| crystal | space group | case | theory | occupied surface-state level above the bulk VBM [eV] |
|---|---|---|---|---|
| BiAl2Se4 | P4/nnc, #126 | (110) facet | ML-r2SCAN | 0.17 |
| Hg3ZnS4 | I-42m, #121 | (101) facet | ML-r²SCAN+rVV10 | 0.39 |
| InAlP2 | Pna21, #33 | (010) facet | ML-r2SCAN | 0.18 |
| TeTi2O6 | C2/c | (100) surface | ML-r2SCAN | 0.14 |
| strontium scandate | Pnma, #62 | (100) facet | ML-r2SCAN | 0.21 |
| Si(SO3)2 | P21/c, #14 | (010) facet | ML-r2SCAN | 1.2 |
| YLi(ZrO3)2 | C2/c | (11-1) surface | ML-r2SCAN | 0.36 |
| Pr3NbO4Cl6 | P63/m, #176 | (10-10) facet | ML-r2SCAN | 0.30 |